Neural-network predictions for known or invented materials.

Ca5N3 (C2/m) | ML-r2SCAN+rVV10 | elastic shear modulus: 31.9 GPa
Ba2HfTe4 (Pbam) | ML-r2SCAN+rVV10 | effective hole mass: 0.52 mₑ
ScCoS3 (P6322) | ML-r²SCAN | ΔHf: -1.22 eV atom⁻¹
bilayer TaMn2TeSe | ML-r2SCAN+rVV10 (remark: this method failed a lab check) | separation work: 0.359 J/m²
Sr3P14 (P31c), carbon incorporated on the phosphorus sublattice | ML-HSE (remark: further charges may be stable) | (-/0) defect level above the top of the valence band: 0.75 eV
ZnAl10O16 (R3m), Nd on Zn's site | ML-r2SCAN with HSE06 band edges (remark: further charges may be stable; 4f levels left out) | (-/0) defect level above the top of the valence band: 6.23 eV
PbSi7P10 (P1), S on P's site | ML-DD-RSH-CAM (remark: further charges may be stable) | (0/+) defect level above the top of the valence band: 0.96 eV
Ru3Rh/amorphous ZrO2 gate stack, with 7 O/nm² at the interface | ML-r²SCAN (remark: a learned potential made the glass) | unrelaxed W_sep: 1.96 J/m²
Sr10ZrGa3N11 (P21) | ML-r²SCAN | elastic shear modulus: 37.8 GPa
Mg3Rh4Si (110) surface (I4/mmm) | ML-r²SCAN | surface energy γ: 1.87 J/m²
DyAlGe (Cmcm) | ML-r²SCAN | ωp: 4.22 eV
ordered Mg0.8Zn0.2Se (R3m), vanadium incorporated on the zinc sublattice | an ML model of the study of a defect (r2SCAN+rVV10, against HSE06's band edges, with one trapped carrier's self-interaction removed) (remark: further charges may be stable) | ΔHf of the defect at EF = E_VBM + Eg/2 in its most favorable growth limit: 0.94 eV
elemental rhodium (Rh), Sb as a dilute alloying solute | ML-r²SCAN | solution enthalpy referenced to the pure solute element: -0.50 eV
LaCu2 on ZnO(0001) | ML-r2SCAN with HSE06 band edges (remark: this method failed a lab check) | φBn: -0.52 eV
Ba23O44 (P42/mcm) | ML-r²SCAN | ΔHf: -2.12 eV atom⁻¹
Ca10Cu5O17 (P-1), (001) surface | ML-r²SCAN | workfunction: 4.41 eV